Estimated by a model fitted to DFT

Al2O3 (C2/m), Mn migration by the vacancy mechanism, θ-phase, on Al's site, paired with a vacancy of Al, charge +1 | estimated r2SCAN | kinetic barrier to long-range diffusion 3.02 eV
SiC, interstitially diffusing Co with charge +1, 4H | ML-HSE06 | activation energy for migration 2.26 eV